Estimates, from a fitted model

compound | ML-estimated Debye temperature [K]
Ca₂PdSi₂.₈₅Sn₀.₁₅ (No. 191) 370
V₀.₈₇Co₀.₉₆SbRh₀.₀₄ 370
Ir₀.₃Pd₀.₇ 330
EuGe₃Au 230
SrAsPd₃ 210
Zn₂CdO₄ 350
Pb₀.₉₆Sn₀.₀₄Se₀.₉Te₀.₁ 170
BaZrAl₃Cr₃S₁₂ 330
Pr₀.₉₈Sb₀.₇₉₃₈As₀.₀₁₆₂Te₁.₂₁ 220
LaGa₂Rh₃ 390
ScRuAs 380
Ca2TeO 260
Mn₂.₆₆Rh₃Pd₂B₂ 320
Cs₄Eu₃Ag₂Ge₂S₁₀ 180
BaAs₁₂Os₄ 340
EuDy₅Si₂ 220
MgMnCrCo (No. 225) 440
BrGeRu 330
Cu2.9Ag0.1SbSe4 230
Ga0.9Sb0.8Hg0.2Te0.1 230
NbO₁₂ 240
Pr₆TiZnO₁₂ 390
CaPtSb₀.₉₈P₀.₀₂ 240
TbMgAg2Mo2 260
Ca₃As₄Pt₄ 220
C2/c Dy2Fe3Si5 450
AgLuTe₂ 170
MnTiPd₂Sb₂ 240
Ru₂In₃ 280
K₃AlSe₃ 180
Li2.4Na0.6N 570
BaNi₂ 180